# Learned estimates of DFT results

compound, symmetry, system, method, remark, result
BeCoAlO4, P4122, (100) surface, ML-r²SCAN+U, -, ionization energy 5.98 eV
Ti4AuC2S, P-6m2, -, ML-DFT-r2SCAN, without LO-TO splitting, top optical phonon 604 cm-1